Estimated by a model fitted to DFT

ML-HSE06 gives a complex of Ge substituting for Zn and a K atom occupying a Zn site in B4 ZnO a binding energy of the neutral pair of 3.45 eV.

surrogate HSE06 gives substitutional Mg on the Al site and the Cr_i defect on neighbouring sites in alpha-Al2O3 [R-3c] a binding energy for E_F pinned at mid-gap of 0.66 eV.

ML-predicted HSE06 hybrid DFT gives a pair made of vanadium on the Si site and a vanadium interstitial in 4H-silicon carbide a pair binding energy for vanadium_{Si}′ + vanadium_{i}^{•} → (vanadium_{Si}-vanadium_{i})^{×} (energy cost of separating the pair) of 1.78 eV.

surrogate HSE06 gives interstitial Cu and Ta on the In sublattice side by side in zinc-blende InP [F-43m] (remark: shallow levels aren't counted) a transition level for +2/+1 relative to the VBM of 0.73 eV.

surrogate HSE06 gives In on Mg's site next to Sc on Mg's site in MgO [Fm-3m] a pair binding energy at total charge 0 of 0.4 eV.

estimated HSE06 hybrid DFT gives P on In's site next to interstitial vanadium (V, which isn't a vacancy) in bixbyite In2O3 [Ia-3] a binding energy (positive if they attract) (P_In(+2) + vanadium_i(+3) → P_In–vanadium_i(+5)) of -0.83 eV.

ML-estimated HSE06 predicts that N substituting for O paired with the Cu_Zr substitutional defect at nearest-neighbour distance in monoclinic ZrO2 has a binding energy for E_F pinned at the host's own trapped hole's level of 2.24 eV.

ML-estimated HSE06 predicts that the Ni_Ge-Cu_i pair in quartz-type GeO2 has a complex binding energy with E_F at the conduction band's bottom of 0.73 eV.

ML-estimated HSE06 predicts that the Fe_Ga-Ta_Ga pair in wurtzite GaN [P63mc] has a E_B (neutral) of 1.15 eV.

ML-HSE06 predicts that Re at a site normally held by Hf in the first coordination shell of a vacant Hf site in monoclinic HfO2 has a binding energy of the complex formed via Re_Hf(0) + v_Hf(-4) → Re_Hf–v_Hf(-4) of 0.3 eV.

estimated HSE06 gives Cl substituting for O and a single C interstitial on neighbouring sites in alpha-BeO a charge-conserving binding energy for Cl_O(+1) + C_i(+2) → Cl_O–C_i(+3) of -1.09 eV.

surrogate HSE predicts that a pair made of vanadium at an interstitial site and Al on a lattice site in germanium (remark: shallow levels aren't counted) has a donor level (+1/0) above E_v of 0.53 eV.

surrogate HSE06 predicts that copper replacing a silicon atom beside bismuth substituting for silicon in silicon has a charge-neutral pair binding energy of 1.49 eV.

ML-estimated HSE06 predicts that the P_Ca-Zn_Ca pair in fluorite CaF2 (remark: shallow levels aren't counted) has a E(-1/-2) − E_VBM of 7.7 eV.

ML-predicted HSE06 gives a complex of Zn at a Cd site and an extra, interstitial Ni atom in zinc-blende CdTe (remark: shallow levels aren't counted) a ε(+1/0) − E_V of 0.54 eV.

ML-HSE06 predicts that the first-neighbour pair formed by an extra Cl atom between lattice sites and one Hf atom in place of a host Ga atom in zinc-blende GaP [F-43m] (remark: shallow levels aren't counted) has a +1/0 level relative to the VBM of 0.76 eV.

surrogate r2SCAN gives Hf_Al bound to a nearest-neighbour Al vacancy with charge -2 in wurtzite AlN a long-range migration barrier of 2.69 eV.

ML-estimated HSE06 predicts that the Na_In-Sc_Ga complex in CuAu-I ordered InGaAs2 (an ordered alloy) has a binding energy (positive if they attract) (Na_In(-1) + Sc_Ga(0) → Na_In–Sc_Ga(-1)) of 0.05 eV.

surrogate HSE06 predicts that a Ga atom occupying a La site paired with Re replacing a La atom in A-type La2O3 has a binding energy (Fermi level at the conduction band's bottom) of -0.33 eV.

ML-estimated HSE06 gives a complex of a Hf atom occupying a W site and Zr replacing a W atom in 2H-WS2 [P63/mmc] an equilibrium binding energy at the valence band's top of 0.25 eV.

ML-estimated HSE06 predicts that a nearest-neighbor pair of a K atom at an interstitial site and Fe substituting for Cu in cuprite (Cu2O) has a binding energy with pair and constituents neutral of 0.76 eV.

ML-predicted HSE06 predicts that Br on N's site next to P on N's site in h-BN [P63/mmc] has a neutral-state association energy of 0.52 eV.

ML-r2SCAN predicts that Sb_i [+3] in zinc-blende ZnSe has a migration barrier of 1.18 eV.

ML-HSE06 gives Ge on Ga's site next to S on O's site in crystalline InGaZnO4, with Ga and Zn ordered in rows (remark: shallow levels aren't counted) an energy of the +5/+3 transition above the valence band top of 0.21 eV.

estimated HSE06 gives a single B atom replacing C and Fe on the C sublattice on neighbouring sites in cubic diamond (C) (remark: shallow levels aren't counted) a ε(+1/0) referenced to the valence band edge of 1.69 eV.

surrogate HSE06 gives a nearest-neighbor pair of Ca substituting for La and C at an Al site in rhombohedral LaAlO3 [R-3c] (remark: shallow levels aren't counted) a ε(+3/+2) above the valence band maximum of 0.15 eV.

estimated HSE06 predicts that the 1NN complex of Ti occupying one Sc site with the Ti_Sc substitutional defect in bixbyite Sc2O3 has a pair binding energy for a Fermi level at the conduction band's bottom of -0.03 eV.

ML-HSE06 predicts that an extra Co atom between lattice sites directly beside interstitial Li in tetragonal SrTiO3 (remark: shallow levels aren't counted) has a depth of the +3/+2 level below the CBM of 1.37 eV.

surrogate HSE06 gives the Sn-on-Ga substitution next to the Al-on-Ga substitution in zinc-blende GaAs a pair binding energy for a Fermi level at mid-gap of -0.01 eV.

surrogate HSE06 predicts that titanium in place of one gallium atom next to a C_i interstitial in β-Ga2O3 has a binding energy of the +3 complex of -0.78 eV.

ML-predicted HSE06 gives Ge on the Y site paired with Ni substituting for Y in cubic Y2O3 [Ia-3] (remark: shallow levels aren't counted) a +2/+1 level below the conduction band minimum of 4.86 eV.

ML-estimated r2SCAN predicts that C_N bound to a nearest-neighbour N vacancy with charge +2 in orthorhombic Si2N2O has a migration barrier of 3.98 eV.